Estimates for ideal, clean interfaces

Fd-3m SrPd2(111) on P63/mmc PdTe(0001) by surrogate r²SCAN+rVV10 → work per unit area to separate the interface into two free surfaces 1.84 J/m²
face-centered cubic Ag(100)/hexagonal MoS2(0001) by surrogate r²SCAN+rVV10 (remark: this method failed a lab check: work of separation) → work per unit area to separate the interface into two free surfaces 0.81 J/m²
α-Al(111)/monoclinic Ni3Sn4(001) by surrogate r²SCAN+rVV10 → work per unit area to separate the interface into two free surfaces 1.87 J/m²
P63/mmc Lu(0001) on Pm-3n Mo3Ge(111) by surrogate r²SCAN+rVV10 → work per unit area to separate the interface into two free surfaces 3.97 J/m²
cubic ZrRh3(111)/L21 Co2FeAl(110) by surrogate r²SCAN+rVV10 → work per unit area to separate the interface into two free surfaces 4.31 J/m²
cubic Th3P4(110)/rhombohedral Ba2BiSbO6(11-20) by surrogate r²SCAN+rVV10 → work per unit area to separate the interface into two free surfaces 1.94 J/m²
Pnma GeSe(100) on Fm-3m Li2Te(111) by surrogate r²SCAN+rVV10 → work per unit area to separate the interface into two free surfaces 0.36 J/m²
La(001) on LiTaO3(10−10) (lithium niobate structure) by surrogate r²SCAN+rVV10 (remark: this method failed a lab check: a work of adhesion's change between two substrates) → reversible work per unit area to separate the interface into two free surfaces 1.54 J/m²
P4/nmm HfSiS(001) on Pm-3n Nb3Sn(100) by surrogate r²SCAN+rVV10 → work per unit area to separate the interface into two free surfaces 1.52 J/m²
cubic ScPt(110)/cubic AgBr(100) by surrogate r²SCAN+rVV10 (remark: this method failed a lab check: work of separation) → work per unit area to separate the interface into two free surfaces 1.4 J/m²
Im-3m Cs(110) on I4/mmm Gd2BiO2(001) by surrogate r²SCAN+rVV10 → work per unit area to separate the interface into two free surfaces 1.1 J/m²
Cmcm TiSi2(010) on P4/mmm MnIr(112) by surrogate r²SCAN+rVV10 → work per unit area to separate the interface into two free surfaces 3.92 J/m²
hexagonal Ti(10-11)/hexagonal MgB2(10-11) by surrogate r²SCAN+rVV10 → work per unit area to separate the interface into two free surfaces 4.01 J/m²
P63/mmc V2AlC(0001) on P6/mmm VB2(10-12) by surrogate r²SCAN+rVV10 → work per unit area to separate the interface into two free surfaces 4.83 J/m²
C15 MgCu2(100)/cubic NiMnSb(111) by surrogate r²SCAN+rVV10 → work per unit area to separate the interface into two free surfaces 2.79 J/m²
cubic Pd16S7(110)/MAX-phase Ti2AlN(0001) by surrogate r²SCAN+rVV10 → work per unit area to separate the interface into two free surfaces 4.72 J/m²